Approximate values: calculated results with some random noise added.

Evaluating the formation energy of a vacancy for vacancy-mediated Ru diffusion on the Ni sublattice in Ni with approximate r2SCAN meta-GGA gives about 1.4 eV.
Turning to vacancy-mediated In diffusion on the Ru sublattice in Ru, the approximate r2SCAN meta-GGA formation energy of a vacancy amounts to 3.15 eV.
If you need the formation energy of a vacancy for vacancy-mediated Mn diffusion on the W sublattice in W, approximate r2SCAN meta-GGA gives 3.6 eV.
This section concerns vacancy-mediated Re diffusion on the Ir sublattice in Ir, whose formation energy of a vacancy in approximate r2SCAN meta-GGA is about 1.97 eV.
In the approximate r2SCAN meta-GGA description of vacancy-mediated Sn diffusion on the Ir sublattice in Ir, the formation energy of a vacancy is 1.48 eV.
Estimated formation energy of a vacancy for vacancy-mediated Pd diffusion on the Pt sublattice in Pt (approximate r2SCAN meta-GGA): about 1.12 eV.
The approximate r2SCAN meta-GGA number for the formation energy of a vacancy of vacancy-mediated In diffusion on the Rh sublattice in Rh is about 1.9 eV.
Entry for vacancy-mediated In diffusion on the Rh sublattice in Rh: approximate r2SCAN meta-GGA formation energy of a vacancy = about 1.64 eV.
If approximate r2SCAN meta-GGA is used for vacancy-mediated Zn diffusion on the Nb sublattice in Nb, the resulting formation energy of a vacancy is about 3.0 eV.
